Neural-network predictions (not simulated directly):

Calculations on Cr3 S8 Sn1 W2 [Pmna] with ML-HSE06 hybrid DFT yield a predicted band-gap energy of 0.84 eV. With ML-HSE06 hybrid DFT, we obtain for B4 Cl2 Cr1 H12 I1 [C2/m] a predicted band-gap energy of 3.80 eV. With ML-HSE06 hybrid DFT, we obtain for Li1 Mg1 Pt1 Sn1 [Pmmm] a predicted band-gap energy of 0.00 eV. With ML-HSE06 hybrid DFT, we obtain for As2 Hg1 O8 Pu1 [C2/m] a predicted band-gap energy of 3.13 eV. With ML-HSE06 hybrid DFT, we obtain for Ba2 O6 Sb1 Y1 [Fm-3m] a predicted band-gap energy of 5.80 eV. Calculations on Si1 Sm1 Tl1 [Cmcm] with ML-HSE06 hybrid DFT (remark: 4f levels left out) yield a predicted band-gap energy of 0.00 eV. With ML-HSEsol, we obtain for Al7 Mo1 O48 Y24 [P1] a predicted band-gap energy of 2.82 eV. Calculations on Ga1 Na3 O4 [Pnnm] with ML-HSE06 hybrid DFT yield a predicted band-gap energy of 4.20 eV. Calculations on Ge1 Mn1 S3 [C2/c] with ML-HSE06 hybrid DFT yield a predicted band-gap energy of 1.84 eV. With ML-HSE06+D3, we obtain for Fr4 O5 Te1 [I4] a predicted band-gap energy of 3.11 eV. Calculations on Co1 F25 Mo4 Tl1 Y2 [Cm] with ML-HSE06 hybrid DFT yield a predicted band-gap energy of 2.01 eV. With ML-GW (G0W0@r2SCAN), we obtain for Mg3 O9 Sr4 Zn1 [I4/mmm] a predicted band-gap energy of 2.15 eV. With ML-HSEsol, we obtain for Cd15 Hg1 Mg8 S8 Te16 [P1] a predicted band-gap energy of 1.89 eV. Calculations on Rb4Ac3PoSbO10 [Amm2] with ML-HSE06 hybrid DFT yield a predicted band-gap energy of 2.58 eV. Calculations on B1 F9 Ge3 [P2<sub>1</sub>/c] with ML-HSE06 hybrid DFT yield a predicted band-gap energy of 6.21 eV. Calculations on Si15H11N3O3 [C2221] with ML-HSE06 hybrid DFT yield a predicted band-gap energy of 2.62 eV. Calculations on Ca1 Cs2 Eu1 Sb2 [P-4m2] with ML-GW (G0W0@r2SCAN) yield a predicted band-gap energy of 1.51 eV. With ML-HSE06 hybrid DFT, we obtain for ordered Mg<sub>2.5</sub>Zn<sub>0.5</sub>N<sub>2</sub> [P3m1] a predicted band-gap energy of 1.75 eV. Calculations on La6 Sb5 Te1 [I4mm] with ML-HSE06 hybrid DFT yield a predicted band-gap energy of 0.00 eV. Calculations on Co1 Ni3 Sc2 [Pmc2<sub>1</sub>] with ML-HSE06 hybrid DFT yield a predicted band-gap energy of 0.00 eV. With ML-HSE06 hybrid DFT, we obtain for Na1 O7 Si2 Ta1 [Pc] a predicted band-gap energy of 5.86 eV. With ML-DD-r2SCANH with spin-orbit coupling, we obtain for ordered Tl<sub>3</sub>PSe<sub>0.5</sub>S<sub>2.5</sub> [P2<sub>1</sub>/c] a predicted band-gap energy of 1.91 eV. With ML-HSE06 hybrid DFT, we obtain for Ag1 Ga2 Na1 S4 [I-4] a predicted band-gap energy of 2.88 eV. Calculations on CdZnPBr [I212121] with ML-HSE06 hybrid DFT yield a predicted band-gap energy of 2.34 eV.